compound & space group & method & mean atomic volume [Å³ per atom] \\
\hline
As1 Cu1 S1 Se1 & R3m, rhombohedral & ML-r2SCAN & 22.2 \\
In1 P7 Y7 & P4/nmm, tetragonal & ML-r2SCAN & 23.2 \\
S7 Se6 W4 Zn3 Zr1 & R32, rhombohedral & ML-r²SCANh & 21.1 \\
Mg4 Pt10 Ru1 & P6/mmm, hexagonal & ML-r2SCAN & 15.4 \\
Cd2 Na1 O6 Os1 & P21/c, monoclinic & ML-r2SCAN & 12.3 \\
SrCaBi4P2 & I-42d & ML-r²SCAN+rVV10 & 29.7 \\
Au4 Cu1 Ta1 & P4/mmm, tetragonal & ML-r2SCAN & 16.6 \\
C10 F12 O6 Pt2 S2 & P21/c, monoclinic & ML-r²SCAN+rVV10 & 13.6 \\
Co1 Mo1 Nb4 & P3, trigonal & ML-r2SCAN & 16.5 \\
Be1 Bi2 In1 & I-43m, cubic & ML-r2SCAN & 30.2 \\
Ge3 Mn2 O5 & Cmc21, orthorhombic & ML-r2SCAN & 14.4 \\
As6 Ni20 Sc3 & Fm-3m, cubic & ML-r2SCAN & 12.3 \\
Au6 Si2 Sr1 & P4/mmm, tetragonal & ML-r2SCAN & 19.2 \\
Sc3GeSe2 & Immm & ML-r²SCAN+rVV10 & 20.5 \\
Be1 Cd8 Hg7 Se8 Te8 & Cm, monoclinic & ML-HSEsol & 30.2 \\
Ca1 In4 N7 Y9 & Pmm2, orthorhombic & ML-r²SCAN+rVV10 & 18.9 \\
Cs2 Nd2 S1 Se3 & R-3m, rhombohedral & ML-r²SCAN+rVV10 & 32.9 \\
Al1 H1 Te1 & R-3m, rhombohedral & ML-r2SCAN & 23.1 \\
Bi2 In2 Sr1 & P63/mmc, hexagonal & ML-r2SCAN & 36.3 \\
Hf12Ga7Si17 & Amm2 & ML-PBEsol & 16.1 \\
C8H12O3 & Pmm2, orthorhombic & ML-r²SCAN+rVV10 & 8.13 \\
Al1 Au3 Mg2 & Cmmm, orthorhombic & ML-r2SCAN & 17.0 \\
AlSbTe3 & Fddd & ML-r²SCAN+rVV10 & 34.3 \\
Co1 P2 Zr1 & C2/m, monoclinic & ML-r²SCAN+rVV10 & 14.9 \\